Estimates, from a fitted model

compound | ML-estimated Debye temperature θ_D [kelvin]
HoNi4P12 | 531
Na2MgSi | 367
LaGa2Rh3 | 389
SiNa2Se3 | 198
ZrInFe2 | 349
BaFe2 | 182
Sr2CuTe0.94W0.06O6 | 390
HoCo2P2 | 444
K2ZnSe2H12O14 | 300
YbPdAl | 227
CaTa5InRh | 258
ScVNi2Sn2 | 388
Mg0.85Ni0.15I0.6O2 | 369
Dy2Rh4Mg17 | 330
SAg0.38Cu0.62Sb2 | 211
Ca3Fe2Si3S12 (Ia-3d) | 351
Y4Rh9Si5 | 392
MnTaSi | 419
NbCu2In7 | 227
LaSb12Pt4 | 218
Gd2Ge3Pt (P6/mmm) | 277
Ti4Pd2O | 312
Sr2CoFe(CO3)4 (P-1) | 425
Mn0.28Fe2.72P | 434
GdLi6Sn6 | 256
EuSi3Pd | 341
Na2Fe3C3 | 381
Ga2W | 327
Pr2As3 (P-1) | 266
ZrPb2 | 195
Ca0.9702Eu0.0098Fe4Sb12.08 | 293
Ba3Li3.76Sb4Au0.24 | 221